Within ML-DFT-r2SCAN, SnTe2 (R-3c) is found to have a transverse wave speed c_T of 1.27 km/s. ordered Mg0.6Zn0.4O (R-3m, rhombohedral) was studied in ML-DFT-r2SCAN, where its transverse wave speed c_T equals 4.50 km/s. Sr2Ca5Sn3N2 (Cmmm, orthorhombic) was studied in ML-DFT-r2SCAN, where its transverse wave speed c_T equals 3.08 km/s. ErMn2GeN (Cmcm, orthorhombic) was studied in ML-DFT-r2SCAN, where its transverse wave speed c_T equals 2.86 km/s. Within ML-DFT-r2SCAN, LaF2AlSi (I-43d, cubic) is found to have a transverse wave speed c_T of 3.03 km/s. Within ML-DFT-r2SCAN, KScCr2O8 (P-3m1, trigonal) is found to have a transverse wave speed c_T of 2.78 km/s. Y3Ni2PdSn3 (P-62m, hexagonal) was studied in ML-DFT-r2SCAN, where its transverse wave speed c_T equals 2.66 km/s. Within ML-DFT-r2SCAN, ScMg2ZrCu2As2 (P-4m2, tetragonal) is found to have a transverse wave speed c_T of 2.99 km/s.